Machine-learning estimates, not calculations

ML-predicted HSE06 predicts that the Al vacancy and Li at a site normally held by Al side by side in sapphire (Al2O3) has a binding energy (positive if they attract) (Fermi level at the valence band's top) of 0.19 eV. ML-estimated HSE06 predicts that interstitial hydrogen paired with an extra, interstitial manganese atom in monoclinic HfO2 (remark: shallow levels aren't counted) has a +3/+2 ionization level above the VBM of 2.42 eV. surrogate hybrid DFT (HSE06) predicts that Fe replacing Ga complexed with a vanadium interstitial in zinc-blende gallium phosphide has a binding energy (positive if they attract) (Fermi level at the conduction band's bottom) of 0.61 eV. ML-estimated HSE06 gives Te occupying one C site with a single Se atom replacing Si as its nearest neighbour in 3C-SiC (F-43m) (remark: shallow levels aren't counted) a transition level below conduction band (+4/+3) of 1.48 eV. ML-HSE06 predicts that phosphorus at a zinc site beside copper at a zinc site in wurtzite ZnO (P63mc) (remark: shallow levels aren't counted) has a ε(+3/+2) above the valence band maximum of 1.53 eV. surrogate HSE06 gives a Zr_O substitution paired with a Mn atom at an interstitial site in monoclinic ZrO2 (remark: shallow levels aren't counted) a thermodynamic -1/-2 level above the valence band of 4.92 eV. ML-estimated HSE06 predicts that Se replacing a N atom paired with interstitial C in h-BN (remark: shallow levels aren't counted) has a transition level for +2/+1 relative to the VBM of 0.37 eV. ML-estimated HSE06 predicts that Zr at a site normally held by Ge next to Al substituting for Ge in rutile GeO2 has a binding energy of the complex formed via Al_Ge(0) + Zr_Ge(0) → Al_Ge–Zr_Ge(0) of 0.12 eV. ML-HSE06 predicts that a complex of Ge at a Si site and Zn in place of one Si atom in β-Si3N4 (P63/m) has a neutral binding energy of 0.08 eV. surrogate r2SCAN gives the 0 state of Ta on interstitial sites in hafnon, HfSiO4 a migration enthalpy of 0.7 eV. estimated HSE06 predicts that the Li interstitial adjacent to the C-on-O substitution in Hf0.5Zr0.5O2 in hafnia's polar orthorhombic form, with Hf and Zr in alternate (001) planes has a complex binding energy for total charge +3 of -0.05 eV. ML-predicted HSE06 predicts that substitutional Li on the Al site and Sr on the Al sublattice side by side in wurtzite AlN has a charge-conserving binding energy for Li_Al(0) + Sr_Al(+1) → Li_Al–Sr_Al(+1) of 1.75 eV.